Rough figures, taken from calculations and perturbed at random

α-quartz SiO2, complex of C at an O site and a Cu atom at an interstitial site
functional: approximate HSE06
remark: C_O–Cu_i(+3) may not be converged; the host may rearrange around C_O–Cu_i(+3)
pair binding energy at total charge +3: -2.03 eV

HfZrO4 (Pc), 1NN complex of W at a site normally held by Hf with F at a site normally held by O, an ordered alloy
functional: approximate HSE06
binding energy (positive if they attract) (between neutral defects): 0.69 eV

monoclinic HfO2, In on Hf's site next to Mg on Hf's site
functional: approximate HSE06
association energy for In_Hf(-1) + Mg_Hf(-2) → In_Hf–Mg_Hf(-3): -0.37 eV

rhombohedral LaAlO3 (R-3c), Hf on Al's site next to Mg on Al's site
functional: approximate HSE06
binding energy (positive if they attract) (Hf_Al(+1) + Mg_Al(-1) → Hf_Al–Mg_Al(0)): 0.2 eV

zinc-blende GaP (F-43m), magnesium replacing a gallium atom next to oxygen in place of one phosphorus atom
functional: approximate HSE06
fixed-charge binding energy for Mg_Ga(-1) + O_P(+1) → Mg_Ga–O_P(0): 1.72 eV

4H-SiC, C_i-H_i pair
functional: approximate HSE06
binding energy (positive if they attract) (C_i(0) + H_i(-1) → C_i–H_i(-1)): 2.37 eV

2H-WS2 (P63/mmc), substitutional oxygen on the sulfur sublattice beside substitutional molybdenum on the tungsten sublattice
functional: approximate HSE06
binding energy with the Fermi level at the conduction band's bottom: 0.12 eV

hexagonal GaN, C on the N sublattice next to Fe substituting for Ga
functional: approximate HSE06
remark: C_N–Fe_Ga(+3) has rearranged away from the named sites; the host may rearrange around C_N(+3)
fixed-charge binding energy (q = +3): 2.15 eV

rock-salt MgO, Ti_Mg-V_O complex
functional: approximate HSE06
fixed-charge binding energy (q = 0): 0.59 eV

bixbyite In2O3, first-neighbour pair formed by a single N atom replacing O and one Hf atom in place of a host In atom
functional: approximate HSE06
remark: Hf_In–N_O(+5) has rearranged away from the named sites; Hf_In–N_O(+5) may not be converged
binding energy associated with Hf_In(+1) + N_O(+4) → Hf_In–N_O(+5): -1.54 eV

silicon, Al_Si-Cu_i pair
functional: approximate HSE06
defect-pair binding energy for Al_Si(-1) + Cu_i(+1) → Al_Si–Cu_i(0): 0.47 eV

w-AlN, S_N-Sc_Al complex
functional: approximate HSE06
binding energy (positive if they attract) (S_N(0) + Sc_Al(0) → S_N–Sc_Al(0)): 0.06 eV

wurtzite ZnO (P63mc), complex of fluorine substituting for oxygen and a missing oxygen atom
functional: approximate HSE06
binding energy with pair and constituents neutral: 0.32 eV

ZB GaAs, one B atom in place of a host Ga atom paired with a vacancy left by a missing As atom at nearest-neighbour distance
functional: approximate HSE06
remark: B_Ga–v_As can rearrange into a lower defect; v_As can rearrange into a lower defect
complex binding energy with E_F at the valence band's top: -0.11 eV

HfSiO4 (I41/amd), V_Hf-V_O pair
functional: approximate HSE06
remark: v_Hf–v_O(-4) may not be converged; v_Hf(-4) may not be converged
binding energy of the -4 complex: 0.8 eV

α-Al2O3 (R-3c), titanium atom occupying an aluminum site beside silicon at an aluminum site
functional: approximate HSE06
binding energy of the neutral pair: 1.32 eV

monoclinic ZrO2 (P21/c), carbon at an oxygen site next to nitrogen in place of one oxygen atom
functional: approximate HSE06
remark: a level of C_O–N_O may be missing
binding energy, neutral complex from neutral partners: 3.3 eV

bulk hexagonal BN, Mg on B's site next to Si on B's site
functional: approximate HSE06
binding energy (positive if they attract) (Fermi level at mid-gap): 1.61 eV